# Predictions of a model fitted to DFT for known or invented materials (not first-principles results)

| compound | symmetry | system | method | formation energy [eV] |
|---|---|---|---|---|
| Cu6Zn2Si | C2/m | neutral Cu vacancy, Cu-rich | ML-r2SCAN | 0.4 |
| hexagonal In2S3 (indium sulfide) | P6_1, hexagonal | neutral vacancy on the S sublattice (V_S), sulfur chemical potential at its upper limit | ML-r2SCAN | 1.7 |
| trigonal BeMgS2 | P3m1, trigonal | neutral vacancy on the S sublattice (V_S), sulfur chemical potential at its upper limit | ML-r2SCAN | 4.3 |
| cubic Sn3Al3Na4O12I | P-43n, cubic | neutral vacancy on the Na sublattice (V_Na), sodium chemical potential at its upper limit | ML-r2SCAN | 5.0 |
| monoclinic InAu3Ba6 | P2_1/m, monoclinic | neutral vacancy on the In sublattice (V_In), indium chemical potential at its upper limit | ML-r2SCAN | 0.9 |
| ThCl4 | I41/amd | neutral Th vacancy, Th-rich | ML-r²SCAN+rVV10 | 13.8 |
| RaAg2CuV2O8 | P-1 | neutral Ag vacancy, Ag-rich | ML-r2SCAN | 0.9 |
| monoclinic AlCa2LiTe2O | P2/m, monoclinic | neutral vacancy on the O sublattice (V_O), oxygen chemical potential at its upper limit | ML-r2SCAN | 6.2 |
| tetragonal Mg5Ge3 | I4/mcm, tetragonal | neutral vacancy on the Ge sublattice (V_Ge), germanium chemical potential at its upper limit | ML-r2SCAN | 0.5 |
| rhombohedral Pd27Ti25F26 | R3, rhombohedral | neutral vacancy on the Ti sublattice (V_Ti), titanium chemical potential at its upper limit | ML-r2SCAN | 1.5 |
| orthorhombic Y2LaN2 | Immm, orthorhombic | neutral vacancy on the N sublattice (V_N), nitrogen chemical potential at its upper limit | ML-r2SCAN | 4.3 |
| trigonal Rh36V12B | P-31m, trigonal | neutral vacancy on the Rh sublattice (v_Rh), rhodium chemical potential at its upper limit | ML-r2SCAN | 1.8 |
| triclinic MoWMn2O8 | P-1, triclinic | neutral vacancy on the O sublattice (V_O), oxygen chemical potential at its upper limit | ML-PBEsol | 3.8 |
| tetragonal Be5S3Se2 | I-4m2, tetragonal | neutral vacancy on the Se sublattice (V_Se), selenium chemical potential at its upper limit | ML-r2SCAN | 5.1 |
| orthorhombic Cu3CaGe | Cmcm, orthorhombic | neutral vacancy on the Ca sublattice (V_Ca), calcium chemical potential at its upper limit | ML-r2SCAN | 3.1 |
| tetragonal Al7HfYLa7C8 | P-4, tetragonal | neutral vacancy on the La sublattice (V_La), lanthanum chemical potential at its upper limit | ML-r²SCAN+rVV10 | 3.6 |